To the reader: each result here is what a machine-learned model estimates the named functional would give, not a calculation or measurement. Some random noise has been added.

The ML-predicted r2SCAN prediction for the best-site segregation energy (interface minus semiconductor interior) of an interstitial Fe atom at the interface of Si(100) with an overlayer of a-HfSiO4 (remark: an idealized interface; a learned potential made the glass) is about -0.1 eV.
The segregation energy (energy change on moving the dopant from inside the semiconductor to its most stable interface site) that ML-predicted r2SCAN assigns to interstitial W where NbPtSi (relaxed from COD 1522281) meets Si(100) (remark: an idealized interface) is -2.2 eV.
Next is Mo3Si on Si(110) with the Fe interstitial at the interface (remark: an idealized interface), where ML-predicted r2SCAN puts the segregation energy per dopant atom at -3.4 eV.
Question: For Mg at a site normally held by Si at the junction of Li and SiGe(110) (remark: an idealized interface), what is the segregation energy (final minus initial energy as the dopant leaves the semiconductor interior for the best interface site) in ML-predicted r2SCAN? Answer: -1.2 eV.
Result for the Te_Si substitutional defect at the interface of Rh on Si(100) (remark: an idealized interface), ML-predicted r2SCAN level, interface segregation energy (referenced to the dopant inside the semiconductor, negative if the best interface site attracts it): -1.6 eV.
Property: segregation energy (negative when the best interface site is more stable than a site inside the semiconductor); system: the C-on-Si substitution at the junction of WSi2 and SiGe(110) (remark: an idealized interface); ML-predicted r2SCAN value: about -1.4 eV.
The ML-predicted r2SCAN number for the interface segregation energy of Pt at an interstitial site at an interface site in the a-Y0.8Al0.2O1.5/Si(100) stack (remark: an idealized interface; a learned potential made the glass) is about -1.2 eV.
Property: interfacial segregation energy; system: the Li interstitial at the junction of ZrH and Si(110) (remark: an idealized interface); ML-predicted r2SCAN value: -0.2 eV.
